Q: What does ML-r2SCAN+rVV10 give for Fm-3m NiO(100)/P-1 CaGe$_{2}$O$_{5}$(10-1) (remark: this method failed a lab check)?
A: The interfacial work of separation is 1.16 J/m².

Task: estimate the ML model of a dielectric-dependent hybrid + SOC result for a PbZr$_{0.5}$Hf$_{0.5}$O$_{3}$/BaZrO$_{3}$ heterostructure on LaYO$_{3}$(001) (remark: this method failed a lab check).
Answer: E$_{v}$(PbZr$_{0.5}$Hf$_{0.5}$O$_{3}$) - E$_{v}$(BaZrO$_{3}$) 0.90 eV

Task: estimate the ML-r2SCAN meta-GGA result for Hf$_{2}$ScMnO$_{5}$N(10-12) (space group P31m, No. 157).
Answer: surface energy 1.33 J/m²

Task: estimate the ML-r2SCAN+rVV10 with HSE06 band edges result for the Pd(110)–BiOCl monolayer interface (remark: this method failed a lab check).
Answer: Schottky barrier to the conduction band 0.01 eV

Task: estimate the ML-r2SCAN meta-GGA result for PaRhIr2Au2 (space group R3).
Answer: G 54 GPa

Task: estimate the ML-r2SCAN with HSE06's shift result for amorphous SiAlMgLaON (26.2 at.% Si, 7.4 at.% Al, 4.5 at.% Mg, 2.9 at.% La, 32.5 at.% O and 26.6 at.% N) (remark: a learned potential made the glass; this method failed a lab check).
Answer: predicted Tauc optical gap 5.12 eV

Q: What does ML-r2SCAN meta-GGA give for lanthanum scandate (space group P6$_{3}$cm, No. 185)?
A: The static dielectric constant is 18.6.

Task: estimate the ML-r2SCAN with HSE06 band edges result for the VPt$_{3}$/GaN(10-10) interface (remark: this method failed a lab check).
Answer: Schottky barrier to the conduction band 0.89 eV

Q: What does ML-r2SCAN meta-GGA give for AlFeCu$_{2}$ (space group P4/mmm, No. 123)?
A: The mean linear CTE at 300 K is 13.3 ×10⁻⁶ K⁻¹.

Task: estimate the ML-r2SCAN meta-GGA result for Y$_{2}$CaTe$_{4}$ (space group Pnma, No. 62) (remark: without LO-TO splitting).
Answer: highest phonon wavenumber at q = 0 (without LO–TO splitting) 207 1/cm

Q: What does ML-r2SCAN meta-GGA give for Ga$_{3}$Au(111) (space group I4/mmm, No. 139)?
A: The surface energy is 0.53 J/m².

Q: What does ML-r2SCAN with HSE06 band edges give for O vacancy in Sr2Y6O11 (space group Pnnm) (in the growth that favours it most) (remark: further charges may be stable)?
A: The formation energy (E$_{F}$ = E$_{g}$/2) is -1.16 eV.